Machine-learning estimates

At the ML-r²SCAN level, NdY$_{3}$CdIn$_{2}$S$_{10}$ in Pmm2 shows a formation energy per atom of -1.7 eV/atom. According to ML-r²SCAN, quasi-harmonic to first order, CdTeO$_{4}$ in P2/c has a r2SCAN-calculated average linear thermal expansivity at room temperature of 7 ppm/K. According to ML-r²SCAN, NaSr$_{2}$Mn$_{2}$H$_{11}$Rh$_{2}$ in Cmm2 has an effective mass of holes of 2.9 m₀. At the ML-HSE06 + spin-orbit coupling level, Al0.3125Ga0.6875As0.125P0.875/GaP on GaP(001) (remark: this method failed a lab check) shows a VBO (first layer − the second layer) of -0.1 eV.